{"formula": "CaMg8GeO4", "sg": "C2/m", "case": "(20-1) surface", "xc": "ML-DFT-r2SCAN", "E_ads(H) from r2SCAN [eV]": -0.74}
{"formula": "cubic V6PtIn (3 1 2) surface", "sg": "Pm-3", "xc": "ML-DFT-r2SCAN", "E_ads(O) from r2SCAN [eV]": -2.97}
{"formula": "orthorhombic Sc15WN16 (1 1 0) surface", "sg": "Cmmm", "xc": "ML-RPBE", "RPBE-calculated hydrogen adsorption energy ΔE_H* [eV]": -0.40}
{"formula": "hexagonal TmAlSn (11-21) surface", "sg": "P-62m", "xc": "ML-DFT-r2SCAN", "E_ads(O) from r2SCAN [eV]": -2.59}